# Machine-learning estimates for real and hypothetical materials

According to ML-r2SCAN+rVV10, BL CrAgGe₂Se₆ (remark: this method failed a lab check) has a reversible work of separation per unit interface area of 0.289 J/m².
At the ML-r2SCAN+rVV10 with HSE06 band edges level, monolayer PtS2 on Ti2CCl2 (remark: this method failed a lab check) shows an electron barrier height of 0.49 eV.
According to ML-r2SCAN, a neutral vacant Ni site in K₂NiVS₄ in Fddd (μ_Ni at the Ni-rich limit) has a formation energy E_f of 1.38 eV.
According to ML-r2SCAN, the (20-21) surface of HfTi8RhN8 in P63/mmc has a surface energy γ of 2.10 J/m².
According to ML-r2SCAN, Sc₂Nb₈V₃₅B₄N₂₁ in Cmmm has a plasma energy of 2.78 eV.
According to ML-r2SCAN, a dilute Si dopant in gold (Au) has a dissolution energy from the elemental solute of 0.98 eV.
According to ML-r2SCAN+rVV10, Rb₄Li₄Th₃BeBr₄Cl₁₈ in P1̄ has a CBM effective mass of 34 m_e.
At the ML-r2SCAN level, CaFe₂ in P6₃/mmc shows a bulk modulus K of 64 GPa.
At the ML-r2SCAN+rVV10 level, In₂Fe₃As₅Se₂₀ in C222₁ shows a mh* of 4.0 m_e.
At the ML-PBEsol level, CeMgN₂ in R3̄m shows a bulk modulus K of 148 GPa.
At the ML-r2SCAN level, Ti₄Ta₂Ga₃C₃ in C2/c shows a predicted bandgap of 0.00 eV.
At the ML model of the study of a defect (r2SCAN, against HSE06's band edges) level, the P interstitial in Y₃InO₆ in R3̄ (remark: further charges may be stable) shows an E_form (mid-gap Fermi level, growth conditions favoring the defect) of 4.70 eV.
According to ML-r2SCAN+U+rVV10, MnGa2I6F2 in C2/m has a CBM effective mass of 0.74 m_e.
According to ML-r2SCAN+rVV10, amorphous 76.9HfO₂–9.9La₂O₃–13.2SiO₂ (mol%) (remark: a learned potential made the glass) has a Young's modulus of 121 GPa.
According to ML-r2SCAN with HSE06 band edges, Co at the Ta position in gadolinium tantalate (GdTaO₄) in Cmc2₁ (under the most favorable growth conditions for the defect) (remark: further charges may be stable) has a ΔHf (EF = E_VBM + Eg/2) of 0.96 eV.
At the ML-r2SCAN level, a dilute La dopant in titanium (Ti) in Fm3̄m shows a dissolution energy from the elemental solute of 1.74 eV.
At the ML-r2SCAN level, Hf₃CoN in Cmcm shows a plasma energy of 2.57 eV.
According to ML-r2SCAN, Yb₈Al₃GaSi₈ in P4/mbm has a formation energy per atom of -0.65 eV/atom.
At the ML-r2SCAN with HSE06 band edges level, Ag₃Sn in contact with AlGaN₂(0001̄) (remark: this method failed a lab check) shows an electron barrier height of 2.84 eV.
At the ML-r2SCAN+rVV10, quasi-harmonic to first order level, HfTa₄Sn₃MoAs₈ in P3m1 shows a mean linear thermal expansion coefficient at 300 K from r2SCAN of 8.3 ppm/K.
At the ML-HSE06 level, (CH₃F)₂(Cl₂) in P2₁/c shows a predicted bandgap of 6.51 eV.
According to ML-HSE06+SOC, the InGaP (In content 18.75%)/AlGaAs (Al content 93.75%) interface, coherently strained to (001)-oriented GaAs (remark: this method failed a lab check) has a valence band offset (first layer relative to the second layer) of 0.17 eV.
According to ML-r2SCAN, RhGeAs (110) in Pmn2₁ has a surface energy γ of 1.18 J/m².
According to ML-r2SCAN+rVV10 with HSE06 band edges, Ti at the Sn position in tin monosulfide (SnS) in Pnma (remark: further charges may be stable) has a (+1/0) level relative to the valence band maximum of 0.49 eV.
At the ML-r2SCAN level, Ba₃Sr₂Si₂N₆ in C2/c shows a mh* of 2.00 m_e.
At the ML-HSE06 level, GaSiAsSe (101̄1) in P6̄m2 (from the bulk band edges) shows an IP of 5.10 eV.
At the ML-r2SCAN level, YAu₄Rh in Cmmm shows a formation energy per atom of -0.50 eV/atom.
According to an ML model of the study of adsorption in HSE06+D4 (starting from r2SCAN's structures), Yb₂Co₂In (001) in Cmmm has a HSE06-D4 adsorption energy of OH of -2.08 eV.
According to ML-r2SCAN, Y₆GeC₂S₃ in C2/m has a predicted bandgap of 0.00 eV.
At the ML-r2SCAN level, the a-SiO₂/a-HfO₂ heterostructure with a ternary oxide interlayer of 75 cation% Ho and 25 cation% Mg (remark: a learned potential made the glass; this method failed a lab check; the HfO2 is largely crystalline) shows a threshold voltage shift ΔVth of -0.348 V.
According to ML-r2SCAN+rVV10, ordered FrI₀.₅Cl₀.₅ in R3̄m has a bulk modulus K of 12.3 GPa.
At the ML-r2SCAN level, amorphous 35.2La₂O₃–36.1BaO–15.6In₂O₃–13.1Ga₂O₃ (mol%) (remark: a learned potential made the glass) shows a static relative permittivity of 18.9.